Approximate values from a learned model for real and hypothetical materials:

Calculations on S vacancy in CuHfMoS4 (space group Imma) with ML-DD-RSH-CAM (remark: further charges may be stable) yield a donor level (1+/0) above E_v of 0.84 eV.
Calculations on the yttrium self-interstitial (Yᵢ) in Y₂Ba₃F₁₂ (space group C2/m) with ML-HSE (remark: further charges may be stable) yield a donor level (1+/0) above E_v of 8.14 eV.
Calculations on a hydrogen interstitial (Hᵢ) in rubidium hexachloroplatinate (space group Fm3̄m) with ML-HSE (remark: further charges may be stable) yield a donor level (1+/0) above E_v of 1.70 eV.
With ML-HSE, we obtain for aluminum substituting for magnesium (AlMg) in BeMgSiO₄ (space group Cmcm) (remark: further charges may be stable) a donor level (1+/0) above E_v of 6.64 eV.
Calculations on oxygen substituting for fluorine (OF) in GaMgF₅ (space group C222₁) with ML-HSE (remark: further charges may be stable) yield a donor level (1+/0) above E_v of 1.68 eV.
Calculations on indium substituting for gallium (InGa) in GaFeNd₃S₇ (space group P6₃) with ML-HSE (remark: further charges may be stable; 4f levels left out) yield a donor level (1+/0) above E_v of 0.01 eV.
With ML-r²SCAN with HSE06 band edges, we obtain for sulfur substituting for fluorine (SF) in Al₂SnB₂O₆F₂ (space group I4₁/amd) (remark: further charges may be stable) a donor level (1+/0) above E_v of 1.21 eV.
With ML-HSE, we obtain for manganese substituting for magnesium (MnMg) in ZnMgSeS (space group R3m) (remark: further charges may be stable) a donor level (1+/0) above E_v of 0.01 eV.
With ML-HSE, we obtain for chlorine substituting for oxygen (Cl_O) in VBa₃NaO₆ (space group R3̄c) (remark: further charges may be stable) a donor level (1+/0) above E_v of 2.47 eV.
With ML-r²SCAN+rVV10 with HSE06 band edges, we obtain for La on Ca's site in CaAl2Te4 (space group P4/nbm) (remark: further charges may be stable) a donor level (1+/0) above E_v of 1.97 eV.
Calculations on oxygen substituting for nitrogen (ON) in Sr₇GeN₆ (space group Pbcn) with ML-r²SCAN with HSE06 band edges (remark: further charges may be stable) yield a donor level (1+/0) above E_v of 2.18 eV.
With ML-HSE, we obtain for fluorine substituting for hydrogen (FH) in C₁₂H₂₀N₂OSi (space group P2₁) (remark: further charges may be stable) a donor level (1+/0) above E_v of 1.50 eV.
Calculations on lanthanum substituting for yttrium (LaY) in ScYSe₃ (space group C2/m) with ML-r²SCAN+rVV10 with HSE06 band edges (remark: further charges may be stable) yield a donor level (1+/0) above E_v of 0.01 eV.
With ML-r²SCAN with HSE06 band edges, we obtain for Pr incorporated on the Cu sublattice in CuZn2P3 (space group Cc, No. 9) (remark: further charges may be stable; 4f levels left out) a donor level (1+/0) above E_v of 0.98 eV.
With ML-r²SCAN with HSE06 band edges, we obtain for the selenium self-interstitial (Seᵢ) in Pb₃GeSe₅ (space group P2₁) (remark: further charges may be stable) a donor level (1+/0) above E_v of 0.40 eV.
With ML-HSE, we obtain for yttrium substituting for germanium (YGe) in MgGeTe₂ (space group R3̄m) (remark: further charges may be stable) a donor level (1+/0) above E_v of 0.61 eV.
Calculations on a vacancy on the oxygen sublattice (VO) in Ba₂SiO₂Se₂ (space group P2₁/m) with ML-r²SCAN+rVV10 with HSE06 band edges (remark: further charges may be stable) yield a donor level (1+/0) above E_v of 1.19 eV.
Calculations on fluorine substituting for tellurium (FTe) in lanthanum oxytelluride (space group I4/mmm) with ML-HSE (remark: further charges may be stable) yield a donor level (1+/0) above E_v of 2.39 eV.
Calculations on the selenium self-interstitial (Seᵢ) in Cd₅OSe₄ (space group Pmna) with ML-r²SCAN with HSE06 band edges (remark: further charges may be stable) yield a donor level (1+/0) above E_v of 0.61 eV.
With ML-DD-RSH-CAM, we obtain for nitrogen substituting for oxygen (NO) in palladium selenite (space group P2₁/m) (remark: further charges may be stable) a donor level (1+/0) above E_v of 0.88 eV.
With ML-DD-RSH-CAM, we obtain for Zr on Y's site in YCuTeS (space group P21/c) (remark: further charges may be stable) a donor level (1+/0) above E_v of 0.90 eV.
With ML-r²SCAN with HSE06 band edges, we obtain for the barium self-interstitial (Baᵢ) in BaCa₂O₆ (space group C2/c) (remark: further charges may be stable) a donor level (1+/0) above E_v of 2.61 eV.
Calculations on an indium-on-strontium antisite defect (InSr) in InSr₂SbSe₅ (space group R3) with ML-r²SCAN with HSE06 band edges (remark: further charges may be stable) yield a donor level (1+/0) above E_v of 0.70 eV.
Calculations on a hydrogen interstitial (Hᵢ) in Cd₂HgSe₂S (space group Cmc2₁) with ML-r²SCAN+rVV10 with HSE06 band edges (remark: further charges may be stable) yield a donor level (1+/0) above E_v of 1.20 eV.